Ba2GaNbO6 (space group Fm-3m), Ni on Nb's site by ML-r2SCAN with HSE06 band edges (remark: further charges may be stable) => donor level (+/0) above Ev 0.95 eV
KAlSiSe4 (space group I222), interstitial Al by ML-r2SCAN with HSE06 band edges (remark: further charges may be stable) => donor level (+/0) above Ev 2.57 eV
BaSe (space group Fm-3m, cubic), point defect F_{Se} by ML-DFT-HSE06 (remark: further charges may be stable) => donor level (+/0) above Ev 2.79 eV
MgS (space group R3m, rhombohedral), point defect F_{S} by ML-DFT-HSE06 (remark: further charges may be stable) => donor level (+/0) above Ev 3.72 eV
Mg4Be6Ga2S13 (space group P4_2/nnm, tetragonal), point defect Be_{i} by ML-DFT-HSE06 (remark: further charges may be stable) => donor level (+/0) above Ev 2.87 eV
Ba3InSe4Br (space group I4/mcm), N on Se's site by ML-r2SCAN+rVV10 with HSE06 band edges (remark: further charges may be stable) => donor level (+/0) above Ev 1.11 eV
Na2Se (space group Fm-3m, cubic), point defect Ir_{Na} by ML-DFT-HSE06 (remark: further charges may be stable) => donor level (+/0) above Ev 1.83 eV
Al2Si2O7 (space group C2/c, monoclinic), point defect Sn_{Al} by ML-r2SCAN with HSE06 band edges (remark: further charges may be stable) => donor level (+/0) above Ev 4.68 eV
B3 AlSb, point defect Al_{i} by ML-DD-RSH-CAM (remark: further charges may be stable) => donor level (+/0) above Ev 1.79 eV
Mg5ZnO6 (space group C2/m, monoclinic), point defect Zn_{Mg} by ML-r2SCAN with HSE06 band edges (remark: further charges may be stable) => donor level (+/0) above Ev 0.69 eV
BeSe (space group P4_2/mnm, tetragonal), point defect Se_{i} by ML-DFT-HSE06 (remark: further charges may be stable) => donor level (+/0) above Ev 0.48 eV
CuMg2InS4 (space group I-42m, tetragonal), point defect F_{S} by ML-r2SCAN with HSE06 band edges (remark: further charges may be stable) => donor level (+/0) above Ev 1.54 eV
ordered K0.5Li0.5F (space group Cmcm, orthorhombic), point defect Co_{Li} by ML-DFT-HSE06 (remark: further charges may be stable) => donor level (+/0) above Ev 5.68 eV
NaNO (space group P2_1/c, monoclinic), point defect Cl_{O} by ML-DFT-HSE06 (remark: further charges may be stable) => donor level (+/0) above Ev 1.50 eV
Li4CuGaSe4 (space group P21/m), V on Cu's site by ML-DFT-HSE06 (remark: further charges may be stable) => donor level (+/0) above Ev 1.81 eV
CaMg2Bi2 (space group P-3m1, trigonal), point defect O_{Bi} by ML-r2SCAN+rVV10 with HSE06 band edges (remark: further charges may be stable) => donor level (+/0) above Ev 0.50 eV
LiBe2BO4 (space group I-42m, tetragonal), point defect Li_{B} by ML-DFT-HSE06 (remark: further charges may be stable) => donor level (+/0) above Ev 1.23 eV
ordered Cs0.5Rb0.5CaP (space group P4mm, tetragonal), point defect Rb_{P} by ML-DD-RSH-CAM (remark: further charges may be stable) => donor level (+/0) above Ev 1.99 eV
TiS2 (space group R-3m), H on S's site by ML-r2SCAN+rVV10 with HSE06 band edges (remark: further charges may be stable) => donor level (+/0) above Ev 0.57 eV
Ca3ZrSi2O9 (space group P21/c), Co on Zr's site by ML-r2SCAN with HSE06 band edges (remark: further charges may be stable) => donor level (+/0) above Ev 1.11 eV
MgZn2N2 (space group P-3m1, trigonal), point defect Nd_{Mg} by ML-DFT-HSE06 (remark: further charges may be stable; 4f levels left out) => donor level (+/0) above Ev 1.44 eV
YSc3Se6 (space group P2_1/m, monoclinic), point defect Zr_{Sc} by ML-DFT-HSE06 (remark: further charges may be stable) => donor level (+/0) above Ev 1.14 eV
AlGaO3 (space group R-3), Ga on Al's site by ML-r2SCAN with HSE06 band edges (remark: further charges may be stable) => donor level (+/0) above Ev 0.75 eV
Mg4P6O12S (space group I-43m, cubic), point defect O_{Mg} by ML-r2SCAN with HSE06 band edges (remark: further charges may be stable) => donor level (+/0) above Ev 1.17 eV
K3ZnH5 (space group I4/mcm, tetragonal), point defect v_{H} by ML-DFT-HSE06 (remark: further charges may be stable) => donor level (+/0) above Ev 2.80 eV
Sr2SnO4 (space group Cmce), La on Sr's site by ML-r2SCAN with HSE06 band edges (remark: further charges may be stable) => donor level (+/0) above Ev 4.63 eV
Ti3N4 (space group I-43d, cubic), point defect v_{N} by ML-DFT-HSE06 (remark: further charges may be stable) => donor level (+/0) above Ev 1.22 eV
K2TeOF4 (space group C2/c, monoclinic), point defect v_{F} by ML-DFT-HSE06 (remark: further charges may be stable) => donor level (+/0) above Ev 3.66 eV
HfS3 (space group P2_1/m, monoclinic), point defect P_{S} by ML-DFT-HSE06 (remark: further charges may be stable) => donor level (+/0) above Ev 1.08 eV
AgGaO2 (space group R-3m, rhombohedral), point defect Pt_{O} by ML-DFT-HSE06 (remark: further charges may be stable) => donor level (+/0) above Ev 0.75 eV
Au2O(SiO3)2 (space group Pba2, orthorhombic), point defect N_{O} by ML-DFT-HSE06 (remark: further charges may be stable) => donor level (+/0) above Ev 0.06 eV
Sr2GaNbO6 (space group I4/m, tetragonal), point defect Ni_{Sr} by ML-r2SCAN with HSE06 band edges (remark: further charges may be stable) => donor level (+/0) above Ev 0.83 eV